Output of a DFT surrogate for real and hypothetical materials (not calculations)

When orthorhombic HfZn3GaAg4Pd2 in Cmmm is calculated with ML-DFT-r2SCAN, the elastic constant C66 is 36.4 GPa.
We ran ML-r2SCAN+rVV10 on triclinic C6H7ITe4 in P-1 and found that its elastic constant C66 is 6.4 GPa.
When tetragonal YMn4Ge2 in P42/mnm is calculated with ML-DFT-r2SCAN, the elastic constant C66 is 64.0 GPa.
We ran ML-DFT-r2SCAN on Ag2InGe in P21/m and found that its elastic constant C66 is 20.2 GPa.
When tetragonal Hf5RuRh4 in P4/mmm is calculated with ML-DFT-r2SCAN, the elastic constant C66 is 56.6 GPa.
We ran ML-r2SCAN+rVV10 on SrSn3Sb4 in Pnma and found that its elastic constant C66 is 25.2 GPa.
We ran ML-DFT-r2SCAN on tetragonal YPd2P2 in I4/mmm and found that its elastic constant C66 is 37.5 GPa.
We ran ML-DFT-r2SCAN on triclinic Rb8Li8Mg7VO16 in P1 and found that its elastic constant C66 is 30.5 GPa.
We ran ML-r2SCAN+rVV10 on orthorhombic FeSrZn3 in Cmcm and found that its elastic constant C66 is 25.1 GPa.
We ran ML-DFT-r2SCAN on tetragonal Nb2Pd2Cu2GaAl in P-4m2 and found that its elastic constant C66 is 18.7 GPa.
When tetragonal Ca2Cu5P2 in P4/mmm is calculated with ML-DFT-r2SCAN, the elastic constant C66 is 30.0 GPa.
We ran ML-r2SCAN+rVV10 on monoclinic SiTeSe3 in P21/c and found that its elastic constant C66 is 6.9 GPa.
When monoclinic V4Pd4SeS7 in C2/m is calculated with ML-r2SCAN+rVV10, the elastic constant C66 is 31.8 GPa.
We ran ML-DFT-r2SCAN on tetragonal Bi2ZnO4 in P4/ncc and found that its elastic constant C66 is 31.2 GPa.
When triclinic MoO(HfO4) in P-1 is calculated with ML-r2SCAN+U, the elastic constant C66 is 45.7 GPa.
When tetragonal YNiCaGa2 in I-4m2 is calculated with ML-DFT-r2SCAN, the elastic constant C66 is 33.0 GPa.
When tetragonal Mg4SiP4 in P42/nmc is calculated with ML-DFT-r2SCAN, the elastic constant C66 is 39.8 GPa.
We ran ML-DFT-r2SCAN on tetragonal ScAl2ZnIr in I4/mmm and found that its elastic constant C66 is 69.2 GPa.
We ran ML-DFT-r2SCAN on monoclinic Gd2B8O15 in P21 and found that its elastic constant C66 is 89.3 GPa.
When orthorhombic Ti3IrO in Pna21 is calculated with ML-DFT-r2SCAN, the elastic constant C66 is 91.8 GPa.
When TiNb2B4 in Immm is calculated with ML-DFT-r2SCAN, the elastic constant C66 is 253.3 GPa.
When Mg8In2Sn in C2/m is calculated with ML-DFT-r2SCAN, the elastic constant C66 is 19.9 GPa.
When BaTi2Sn2O in P4/mmm is calculated with ML-r2SCAN+rVV10, the elastic constant C66 is 65.9 GPa.
We ran ML-DFT-r2SCAN on orthorhombic ScSi2 in Cmcm and found that its elastic constant C66 is 87.5 GPa.
We ran ML-r2SCAN+U on tetragonal Na2FeF4 in I4/mmm and found that its elastic constant C66 is 18.0 GPa.
When Sc2NbCrB6Mo2 in C2/c is calculated with ML-DFT-r2SCAN, the elastic constant C66 is 198.9 GPa.
We ran ML-DFT-r2SCAN on tetragonal Ba2MoO3F4 in P42/mcm and found that its elastic constant C66 is 28.3 GPa.
When monoclinic Pr3Ti2O7I3 in P21 is calculated with ML-DFT-r2SCAN, the elastic constant C66 is 43.7 GPa.
We ran ML-DFT-r2SCAN on triclinic KPbF3 in P-1 and found that its elastic constant C66 is 13.7 GPa.
When tetragonal LaRh2Al2 in P4/nmm is calculated with ML-DFT-r2SCAN, the elastic constant C66 is 39.5 GPa.
We ran ML-r2SCAN+rVV10 on La5AsI4 in I4/mmm and found that its elastic constant C66 is 45.6 GPa.
We ran ML-DFT-r2SCAN on orthorhombic Pt3Ga in P2221 and found that its elastic constant C66 is 75.2 GPa.